A fitted model's guesses for possibly hypothetical materials

1. SnZrSc2O6 (Cmc21, #36): ML-r²SCAN (remark: without LO-TO splitting) maximum zone-center phonon frequency (no LO-TO splitting) 715 cm^-1